Neural-network predictions (not first-principles results).

- TeO2 (P212121), Fe on Te's site: ML-r2SCAN with HSE06 band edges (remark: further charges may be stable) E(0/−1) - E_VBM 1.03 eV
- hafnium tantalum germanide (Hf2TaGe2) (#127), (101) surface plane: ML-r2SCAN work function 4.10 eV